Learned estimates of DFT results for materials that may not exist

ML-DFT-PBEsol predicts that Mg6NiPt8Rh (space group #139) has a shear modulus of 73 GPa.
ML-DFT-r2SCAN gives BaZnOSe (space group P3m1) a shear modulus of 22.9 GPa.